These calculated values have been blurred a little, so none is exact

A-type lanthanum sesquioxide, Ge–Hf defect pair (GeLa–HfLa) by approximate DFT-HSE06 (remark: the host may rearrange around Ge_La–Hf_La(0)) => binding energy (positive if they attract) (Ge_La(-1) + Hf_La(+1) → Ge_La–Hf_La(0)) 0.61 eV
wurtzite GaN in P63mc, Ca on Ga's site next to F on N's site by approximate DFT-HSE06 => binding energy (positive if they attract) (Ca_Ga(-1) + F_N(+2) → Ca_Ga–F_N(+1)) 1.82 eV
monoclinic hafnium(IV) oxide, Ca–S defect pair (CaHf–SO) by approximate DFT-HSE06 => binding energy (positive if they attract) (Fermi level at the conduction band's bottom) -0.35 eV
α-quartz GeO2 in P3121, F on O's site next to F on O's site by approximate DFT-HSE06 => binding energy (positive if they attract) (F_O(-1) + F_O(-1) → F_O–F_O(-2)) -0.21 eV